Crystal & Symmetry & Theory & Remark & Result \\
\hline
Al5ZnFe4 & Pmmm & ML-r2SCAN & - & free-carrier plasma frequency 2.4 eV \\
Pd (110)/1L ZrS3 junction & - & ML-r²SCAN+rVV10 & - & work of adhesion W_adh for rigid separation 2.2 J m⁻² \\
KPrCdS3 & R3m & ML-r2SCAN & - & effective mass of holes 1.4 m_e \\
amorphous In/P-doped SnO2 (13 cation % In and 6 cation % P) & - & ML-r²SCAN+rVV10 & a learned potential made the glass & Young's modulus (Y) 119 GPa \\